Within ML-r2SCAN+rVV10 with HSE06 band edges, Ir(001) in contact with Ga₂O₃(11−20) (corundum type) is found to have a Schottky barrier Φ_n of 1.16 eV.
Bi(0001) on LiGaO2(100) (β-NaFeO2 structure) was studied in ML-r2SCAN+rVV10 with HSE06 band edges, where its Schottky barrier Φ_n equals 1.79 eV.
Rh(111) on LiYF4(101) (scheelite structure) was studied in ML-r2SCAN+rVV10 with HSE06 band edges, where its Schottky barrier Φ_n equals 4.65 eV.
Within ML-r2SCAN+rVV10 with HSE06 band edges, CuZn(110) in contact with rutile-structured MgF₂(100) is found to have a Schottky barrier Φ_n of 2.70 eV.
Ni(111) on Si2N2O(110) (sinoite structure) was studied in ML-r2SCAN+rVV10 with HSE06 band edges, where its Schottky barrier Φ_n equals 4.26 eV.
Ag(001) on La2SiO5(−101) (X1 oxyorthosilicate structure) was studied in ML-r2SCAN+rVV10 with HSE06 band edges, where its Schottky barrier Φ_n equals 2.81 eV.
Within ML-r2SCAN+rVV10 with HSE06 band edges, Mo(110) on WO3(001) (monoclinic tungsten trioxide structure) is found to have a Schottky barrier Φ_n of 0.07 eV.
Within ML-r2SCAN+rVV10 with HSE06 band edges, Rh(111) in contact with scheelite-structured HfGeO₄(001) is found to have a Schottky barrier Φ_n of 2.33 eV.
Zn(0001) on NaF(110) (rock salt structure) was studied in ML-r2SCAN+rVV10 with HSE06 band edges, where its Schottky barrier Φ_n equals 3.15 eV.
Within ML-r2SCAN+rVV10 with HSE06 band edges, Hf(0001) in contact with GeO₂(110) (rutile type) is found to have a Schottky barrier Φ_n of 0.35 eV.
Within ML-r2SCAN+rVV10 with HSE06 band edges, Cu(001) on Li2CO3(001) (zabuyelite structure) is found to have a Schottky barrier Φ_n of 3.72 eV.
Fe(110) on SrF2(110) (fluorite structure) was studied in ML-r2SCAN+rVV10 with HSE06 band edges, where its Schottky barrier Φ_n equals 3.24 eV.